These calculated values have been blurred a little, so none is exact

compound  symmetry  case  method  remark  result
wurtzite AlN  P6₃mc  magnesium–magnesium complex (MgAl–MgAl)  approximate HSE06 hybrid DFT  -  complex binding energy (positive = bound) for Fermi level at the valence band maximum -0.25 eV
monoclinic HfO₂  -  lutetium–titanium complex (LuHf–TiHf)  approximate HSE06 hybrid DFT  -  complex binding energy (positive = bound) for Lu_{Hf}• + Ti_{Hf}• ⇌ (Lu_{Hf}–Ti_{Hf})•• 0.18 eV
β-Ga₂O₃  -  fluorine–nitrogen complex (FO–NO)  approximate HSE06 hybrid DFT  F_O–N_O(+4) may not be converged  complex binding energy (positive = bound) for F_{O}• + N_{O}••• ⇌ (F_{O}–N_{O})•••• -1.34 eV